Machine-learning estimates, not calculations

Re on the Hf site paired with substitutional Ti on the Hf sublattice in monoclinic HfO2 was studied in estimated HSE06, where its binding energy of the neutral pair equals 0.26 eV.